Machine-learning estimates, not calculations

orthorhombic Ag3Sn (100) covered by MAX-phase Ti2GaN (0001) by ML-predicted r2SCAN+rVV10 => work of separation 3.66 J/m²
hexagonal Ho (0001) covered by tetragonal CoPt (001) by ML-predicted r2SCAN+rVV10 => work of separation 4.66 J/m²
Ir(001) on MoSi-ended Mo3Si(001) (A15 structure) by ML-predicted r2SCAN+rVV10 (remark: this method has passed no lab check, and failed one on pairs that react) => work of separation 5.35 J/m²
R-3m CuAlO2(01-12) on P-3m1 Ba3MgNb2O9(10-12) by ML-predicted r2SCAN+rVV10 => work of separation 1.27 J/m²
orthorhombic LaYO3 (100) covered by orthorhombic SrN6 (011) by ML-predicted r2SCAN+rVV10 => work of separation 1 J/m²
cubic MgPd (110) covered by cubic TiC (100) by ML-predicted r2SCAN+rVV10 => work of separation 1.92 J/m²
β-Li3Sb (110) covered by 3C-Ag (100) by ML-predicted r2SCAN+rVV10 (remark: this method failed a lab check: work of separation) => work of separation 1.27 J/m²
tetragonal WO3 (001) covered by L12 ScRh3 (110) by ML-predicted r2SCAN+rVV10 (remark: this method failed a lab check: work of separation) => work of separation 1.65 J/m²
Pm-3m NbRh3(100) on Pm-3m FeNi3(110) by ML-predicted r2SCAN+rVV10 => work of separation 4.72 J/m²
cubic BaZrO3 (110) covered by orthorhombic WTe2 (001) by ML-predicted r2SCAN+rVV10 (remark: this method failed a lab check: work of separation) => work of separation 0.31 J/m²
Ir (111) on top of TiSi (210) by ML-predicted r2SCAN+rVV10 (remark: this method has passed no lab check, and failed one on pairs that react) => work of separation 4.64 J/m²
cubic KZnF3 (100) covered by orthorhombic Y3Ge5 (011) by ML-predicted r2SCAN+rVV10 (remark: this method failed a lab check: work of separation) => work of separation 1.44 J/m²
zinc-blende BN (110) covered by cubic CdSe (110) by ML-predicted r2SCAN+rVV10 => work of separation 0.38 J/m²
tetragonal MoO2 (101) covered by CsCl-type VTc (110) by ML-predicted r2SCAN+rVV10 => work of separation 3.32 J/m²
rhombohedral MgCO3 (10-14) covered by orthorhombic MgTi2O5 (001) by ML-predicted r2SCAN+rVV10 => work of separation 0.93 J/m²
tetragonal SnO2 (110) covered by cubic K2SnCl6 (110) by ML-predicted r2SCAN+rVV10 => work of separation 0.54 J/m²
CsCl-type HoRh (111) covered by trigonal HfTe2 (0001) by ML-predicted r2SCAN+rVV10 => work of separation 1.52 J/m²
Pt(001) on SnO2(100) (rutile structure) by ML-predicted r2SCAN+rVV10 (remark: this method failed a lab check: a work of adhesion's change between two substrates) => work of separation 1.76 J/m²
cubic FeCo (110) covered by cubic VH2 (110) by ML-predicted r2SCAN+rVV10 => work of separation 4.05 J/m²
P42/mnm IrO2(101) on P63/mmc Zn(0001) by ML-predicted r2SCAN+rVV10 => work of separation 1.93 J/m²
P-3m1 Ag2F(10-10) on Pbam Bi2Al4O9(010) by ML-predicted r2SCAN+rVV10 (remark: this method failed a lab check: work of separation) => work of separation 0.62 J/m²
Pm-3m TiRu(111) on Pm-3n Nb3Te(111) by ML-predicted r2SCAN+rVV10 => work of separation 5.45 J/m²
Pm-3m CsBr(110) on P41212 SiO2(100) by ML-predicted r2SCAN+rVV10 => work of separation 1.16 J/m²
D03 Fe3Si (111) covered by H-phase Ti2AlN (0001) by ML-predicted r2SCAN+rVV10 => work of separation 4.2 J/m²
cubic PrH2 (111) covered by cubic PtSn2 (111) by ML-predicted r2SCAN+rVV10 => work of separation 1.26 J/m²
Pnma GeSe(001) on F-43m GaSb(110) by ML-predicted r2SCAN+rVV10 => work of separation 0.42 J/m²
I41md TaAs(103) on P21/m HfS3(001) by ML-predicted r2SCAN+rVV10 (remark: this method failed a lab check: work of separation) => work of separation 0.58 J/m²
tetragonal HgCdTe2 (112) [zincblende (110)] covered by rhombohedral RbIO3 (11-20) by ML-predicted r2SCAN+rVV10 => work of separation 0.44 J/m²
orthorhombic BaBr2 (100) covered by cubic RbH (110) by ML-predicted r2SCAN+rVV10 => work of separation 0.28 J/m²
orthorhombic BaCO3 (100) covered by orthorhombic GdAlO3 (110) by ML-predicted r2SCAN+rVV10 => work of separation 1.39 J/m²
orthorhombic NaAlF4 (010) covered by B32 LiGa (111) by ML-predicted r2SCAN+rVV10 (remark: this method failed a lab check: work of separation) => work of separation 0.49 J/m²
3R-CuCrO2 (1-102) covered by cubic BeS (111)A by ML-predicted r2SCAN+rVV10 => work of separation 0.89 J/m²